Estimates for ideal, clean interfaces

{"formula": "cubic Cu₃NbS₄(110) covered by cubic LaZn(110)", "xc": "ML-estimated r²SCAN+rVV10", "remark": "this method failed a lab check: work of separation", "ideal work of separation [J m-2]": 1.7}
{"formula": "P-3m1 TiSe2(0001) on Fm-3m SnTe(100)", "xc": "ML-estimated r²SCAN+rVV10", "remark": "this method failed a lab check: work of separation", "ideal work of separation [J m-2]": 0.4}
{"formula": "tetragonal ZnP₂(001) covered by cubic CoSi(100)", "xc": "ML-estimated r²SCAN+rVV10", "remark": "this method failed a lab check: work of separation", "ideal work of separation [J m-2]": 1.5}
{"formula": "tetragonal LaSF(001) covered by tetragonal CoGa₃(001)", "xc": "ML-estimated r²SCAN+rVV10", "remark": "this method failed a lab check: work of separation", "ideal work of separation [J m-2]": 1.1}
{"formula": "cubic LiTl(100) covered by tetragonal In(110)", "xc": "ML-estimated r²SCAN+rVV10", "ideal work of separation [J m-2]": 1.3}
{"formula": "P4/mbm V3B2(201) on I4/mmm Pt2Si(100)", "xc": "ML-estimated r²SCAN+rVV10", "ideal work of separation [J m-2]": 4.2}
{"formula": "cubic CsAu(100) covered by cubic Si(100)", "xc": "ML-estimated r²SCAN+rVV10", "ideal work of separation [J m-2]": 1.6}
{"formula": "cubic ZrN(100) covered by cubic Po(100)", "xc": "ML-estimated r²SCAN+rVV10", "ideal work of separation [J m-2]": 1.8}